Estimated by a model fitted to DFT

Crystal	Theory	Remark	Result
CuAu3(100)/LaRu2(100) interface	ML-predicted r²SCAN+rVV10	-	ideal work of separation (W_sep) 3.21 J/m²
SrMnO3(100)/WO3(001) interface	ML-predicted r²SCAN+rVV10	-	ideal work of separation (W_sep) 1 J/m²
CoSi2(111)/LiGa(111) interface	ML-predicted r²SCAN+rVV10	-	ideal work of separation (W_sep) 1.69 J/m²
Ca(001)–WSi-terminated W5Si3-structured W5Si3(110) interface	ML-predicted r²SCAN+rVV10	this method has passed no lab check, and failed one on pairs that react	separation work 2.5 J/m²
HfN(100)/RhTe(10-11) interface	ML-predicted r²SCAN+rVV10	-	ideal work of separation (W_sep) 2.52 J/m²
P6/mmm HfB2(10-11) on Pbcn Rh2S3(010)	ML-predicted r²SCAN+rVV10	this method failed a lab check: work of separation	ideal work of separation (W_sep) 2.56 J/m²
P-3m1 Co2AlSi2(0001) on P63/mmc InSe(0001)	ML-predicted r²SCAN+rVV10	this method failed a lab check: work of separation	ideal work of separation (W_sep) 0.33 J/m²
TaB(010)/CuS(0001) interface	ML-predicted r²SCAN+rVV10	-	ideal work of separation (W_sep) 4.01 J/m²
YH2(111)/Y4C5(010) interface	ML-predicted r²SCAN+rVV10	-	ideal work of separation (W_sep) 2.52 J/m²
LaPd3(100)/Ag2GeS3(110) interface	ML-predicted r²SCAN+rVV10	this method failed a lab check: work of separation	ideal work of separation (W_sep) 2.24 J/m²
Mo2C(010)/Ti3Se4(10-10) interface	ML-predicted r²SCAN+rVV10	-	ideal work of separation (W_sep) 2.24 J/m²
Cr2AlC(0001)/Sn(101) interface	ML-predicted r²SCAN+rVV10	-	ideal work of separation (W_sep) 3.25 J/m²
SrTl(110)/RuP2(010) interface	ML-predicted r²SCAN+rVV10	this method failed a lab check: work of separation	ideal work of separation (W_sep) 1.74 J/m²
β-Co(111)/InTe(111) interface	ML-predicted r²SCAN+rVV10	-	ideal work of separation (W_sep) 1.78 J/m²
TiSi2(010) [Fddd]/FeNi3(111) interface	ML-predicted r²SCAN+rVV10	-	ideal work of separation (W_sep) 4.15 J/m²
YbPd(111)/trigonal SiO2(10-10) interface	ML-predicted r²SCAN+rVV10	this method failed a lab check: work of separation	ideal work of separation (W_sep) 2.68 J/m²